Machine-learning estimates, not calculations

Sulfur diffusing interstitially in SiC (F-43m) (3C, q = +1) was studied in ML-r²SCAN, where its migration barrier equals 1.87 eV.